Machine-learning estimates for materials that may not exist.

ML-r2SCAN predicts that a (110) slab of Ba$_{4}$HfP$_{4}$ (space group P$\bar{1}$) has a surface formation energy of 0.53 J/m2.
ML-r2SCAN gives a (010) slab of TiGe$_{2}$O$_{6}$ (space group Pmn2$_{1}$) a surface formation energy of 0.96 J/m2.
ML-r2SCAN predicts that a (100) slab of BaAuPt$_{2}$Ge (space group I4mm) has a surface formation energy of 0.76 J/m2.
ML-r2SCAN+rVV10 gives a (001) slab of barium fluoride (BaF$_{2}$) (space group P$\bar{1}$) a surface formation energy of 0.49 J/m2.
ML-r2SCAN+rVV10 predicts that a (11$\bar{2}$0) slab of Rb$_{3}$CaLa$_{3}$O$_{7}$ (space group R3m) has a surface formation energy of 0.87 J/m2.
ML-r2SCAN gives the (20-21) surface of Ta2Zn3Ru3 (space group P-6m2) a surface formation energy of 2.07 J/m2.
ML-r2SCAN gives a (110) slab of Cs$_{2}$Sn$_{2}$O$_{3}$ (space group I2$_{1}$3) a surface formation energy of 0.38 J/m2.
ML-r2SCAN predicts that a (112) slab of Ti$_{5}$Ga$_{2}$Ge (space group I4/mcm) has a surface formation energy of 1.93 J/m2.
ML-r2SCAN gives a (010) slab of gadolinium zirconate (Gd$_{2}$Zr$_{2}$O$_{7}$) (space group Cm) a surface formation energy of 1.23 J/m2.
ML-r2SCAN predicts that a (110) slab of Tl$_{2}$Cr$_{3}$Te$_{6}$ (space group C2/m) has a surface formation energy of 0.30 J/m2.
ML-r2SCAN+rVV10 gives a (101) slab of Na(H$_{3}$AsO$_{4}$)(HSO$_{4}$) (space group P2$_{1}$) a surface formation energy of 0.32 J/m2.
ML-r2SCAN predicts that a (11$\bar{2}$) slab of Ni$_{4}$SbAs$_{3}$P$_{3}$Ir (space group P2$_{1}$/c) has a surface formation energy of 0.94 J/m2.
ML-PBEsol predicts that a (01$\bar{1}$1) slab of Sr$_{2}$Zr$_{2}$Nb$_{2}$Zn$_{2}$Si$_{5}$ (space group P$\bar{3}$m1) has a surface formation energy of 1.31 J/m2.
ML-r2SCAN gives a (10$\bar{1}$1) slab of TlMoS$_{2}$ (space group P6$_{3}$/mmc) a surface formation energy of 0.53 J/m2.
ML-r2SCAN+rVV10 predicts that a (0001) slab of zinc thioaluminate (ZnAl$_{2}$S$_{4}$) (space group P$\bar{3}$m1) has a surface formation energy of 0.12 J/m2.
ML-r2SCAN predicts that the (0001) surface of LiDyS2 (space group R-3m) has a surface formation energy of 0.40 J/m2.
ML-r2SCAN+rVV10 gives a (11$\bar{2}$0) slab of gallium(III) nitride (GaN) (space group P6$_{3}$mc) a surface formation energy of 2.17 J/m2.
ML-r2SCAN+rVV10 predicts that a (0001) slab of Ta$_{3}$W$_{2}$Mo$_{4}$ (space group P$\bar{3}$m1) has a surface formation energy of 3.69 J/m2.
ML-r2SCAN predicts that a (20$\bar{2}$1) slab of Hf$_{6}$PtSn$_{2}$ (space group P$\bar{6}$2m) has a surface formation energy of 1.85 J/m2.
ML-r2SCAN gives a (010) slab of BaCaNdBiO$_{6}$ (space group P$\bar{1}$) a surface formation energy of 1.02 J/m2.
ML-r2SCAN+rVV10 gives the (10-12) surface of Ba2Al2Ge6C7O3 (space group P-3m1) a surface formation energy of 1.91 J/m2.
ML-r2SCAN predicts that the (010) surface of Ba2CuTeS5 (space group Cmc21) has a surface formation energy of 0.30 J/m2.
ML-r2SCAN predicts that a (010) slab of MnAg$_{3}$Zn$_{12}$ (space group Cmmm) has a surface formation energy of 0.95 J/m2.
ML-r2SCAN gives a (110) slab of Y$_{3}$In$_{2}$Al$_{4}$ (space group C2/m) a surface formation energy of 1.19 J/m2.